At the ML-DFT-r2SCAN level, CaMg2Ga2 in I4/mmm shows a volume of 22.6 Å³/atom.
At the ML-DFT-r2SCAN level, Mo4NbW in Cmmm shows a volume of 16.0 Å³/atom.
At the ML-DFT-r2SCAN level, Ho2CrGe2W in P4mm shows a volume of 19.4 Å³/atom.
According to ML-DFT-HSE06, GaPSr2 in Cmcm has a volume of 30.3 Å³/atom.